Machine-learning estimates, not calculations

Within ML-HSE06, a complex of a Ca atom occupying a Hf site and Re at a Hf site in monoclinic HfO2 (remark: shallow levels aren't counted) is found to have a -2/-3 ionization level above the VBM of 5.31 eV.

A vacant N site in the first coordination shell of interstitial Ni in wurtzite GaN was studied in ML-HSE06 (remark: shallow levels aren't counted), where its +3/+2 thermodynamic level (from VBM) equals 0.27 eV.

Within estimated HSE06, the first-neighbour pair formed by substitutional Au on the Si site and an extra Co atom between lattice sites in 4H-SiC is found to have a binding energy (Fermi level at the valence band's top) of 0.94 eV.

A complex of the V_O defect and the C-on-O substitution at nearest-neighbour separation in theta-Al2O3 was studied in estimated HSE06, where its Fermi-level-dependent binding energy at the conduction band's bottom equals 0.55 eV.

Y substituting for Ga next to substitutional Ti on the Ga site in monoclinic Ga2O3 was studied in surrogate HSE06, where its binding energy (positive if they attract) (Fermi level at mid-gap) equals 0.14 eV.

Within ML-r2SCAN, mobile interstitial Pd in charge state 0 in ZrO2 (tetragonal) is found to have an activation energy for migration of 1.32 eV.

Within estimated DFT-HSE06, a pair made of an interstitial Cu atom and substitutional vanadium in diamond cubic Si (space group Fd-3m, no. 227) (remark: shallow levels aren't counted) is found to have a (0/+1) charge transition level above the VBM of 0.47 eV.